Machine-learning estimates, not calculations

Calculations on rhombohedral boron subphosphide (101̄1) covered by tantalum nitride (112̄0) (P6̄2m) with ML-predicted r2SCAN+rVV10 (remark: this method failed a lab check: work of separation) yield a work of separation per unit area of 2.86 J m⁻².
With ML-predicted r2SCAN+rVV10, we obtain for Fm-3m BaF2(110) on F-43m BN(110) a work of separation per unit area of 0.82 J m⁻².
Calculations on orthorhombic nickel germanide (011) covered by MAX-phase Ti₂GaN(0001) with ML-predicted r2SCAN+rVV10 yield a work of separation per unit area of 3.79 J m⁻².
With ML-predicted r2SCAN+rVV10, we obtain for orthorhombic AuSn₄(010) covered by WC-type zirconium monotelluride (112̄0) a work of separation per unit area of 1.13 J m⁻².
With ML-predicted r2SCAN+rVV10, we obtain for orthorhombic Ba₂ZnAs₂(010) covered by tetragonal dizirconium silicide (001) (remark: this method failed a lab check: work of separation) a work of separation per unit area of 1.67 J m⁻².
With ML-predicted r2SCAN+rVV10, we obtain for Fm-3m ScN(100) on I-42m Cu2CdGeTe4(001) a work of separation per unit area of 0.94 J m⁻².
With ML-predicted r2SCAN+rVV10, we obtain for orthorhombic disilicon dinitride oxide (110) covered by trigonal Cs₂PtC₂(112̄0) a work of separation per unit area of 1.37 J m⁻².
With ML-predicted r2SCAN+rVV10, we obtain for orthorhombic ruthenium diantimonide (110) covered by cubic cesium hexafluorogermanate (110) a work of separation per unit area of 0.35 J m⁻².
Calculations on orthorhombic KAs(001) covered by orthorhombic Rb₂PtS₂(011) with ML-predicted r2SCAN+rVV10 yield a work of separation per unit area of 0.39 J m⁻².
With ML-predicted r2SCAN+rVV10, we obtain for Ta(110) on Nb2C(0001) (anti-CdI2 structure) (remark: this method has passed no lab check, and failed one on pairs that react) an interface separation energy of 5.44 J m⁻².
With ML-predicted r2SCAN+rVV10, we obtain for tetragonal tantalum dioxide (100) covered by orthorhombic Fe₃Al₂Si₄(010) a work of separation per unit area of 1.55 J m⁻².
Calculations on bcc cesium(100) covered by trigonal Ti₆O(0001) with ML-predicted r2SCAN+rVV10 yield a work of separation per unit area of 1.07 J m⁻².
With ML-predicted r2SCAN+rVV10, we obtain for tetragonal SrCu₂O₂(100) covered by orthorhombic Pd₂B(101) (remark: this method failed a lab check: work of separation) a work of separation per unit area of 1.71 J m⁻².
Calculations on fcc copper(111) covered by tetragonal ditantalum boride (101) with ML-predicted r2SCAN+rVV10 yield a work of separation per unit area of 3.68 J m⁻².
With ML-predicted r2SCAN+rVV10, we obtain for P-6m2 MoP(10-11) on C2/m BaBiO3(010) (remark: this method failed a lab check: work of separation) a work of separation per unit area of 2.68 J m⁻².
With ML-predicted r2SCAN+rVV10, we obtain for trigonal strontium metaantimonate (101̄2) covered by cubic Cu₃Au(100) (remark: this method failed a lab check: work of separation) a work of separation per unit area of 1.66 J m⁻².